Estimates, from a fitted model

For each compound: ML-estimated energy gap [eV]; ML-estimated volume per atom [Å³]; ML-estimated bulk modulus [GPa]
TcAg<sub>6</sub>PS<sub>5</sub>Cl<sub>5</sub> | 1.7 22.1 33.5
GaN<sub>0.95</sub>Sb<sub>0.05</sub> | 2.3 12.07 185
Lu<sub>0.24</sub>Ho<sub>0.76</sub>VO<sub>4</sub> | 3.7 13.19 138
LiSi<sub>2</sub>O<sub>0.06</sub>N<sub>2.94</sub> | 6.4 9.75 173
Ca<sub>0.9</sub>Sr<sub>0.1</sub>N | 1.1 17.38 67
GeTe<sub>0.01</sub>Se<sub>0.99</sub> | 1.1 23.0 35.5
RbBeSbS<sub>3</sub> | 2.5 25.3 21.5
Li2Ni2B12O21 | 4.6 8.81 114
CsBaFeTe<sub>3</sub> | 0.8 39.3 18.2
AgBa<sub>2</sub>BiO<sub>4</sub> | 2.6 19.63 59
Lu<sub>0.47</sub>Ho<sub>0.53</sub>VO<sub>4</sub> (I4<sub>1</sub>/amd) | 3.7 13.10 138
Cu0.2Ni0.8TeO4 | 2.7 10.97 151
Rb2Ag3BTe4 | 1.7 30.5 21.0
Y<sub>4</sub>Se<sub>3</sub>S<sub>4</sub> | 1.7 24.1 65
Sr2GeO4 (R-3) | 5.1 15.27 86
CoSiN<sub>2</sub> | 2.2 9.99 209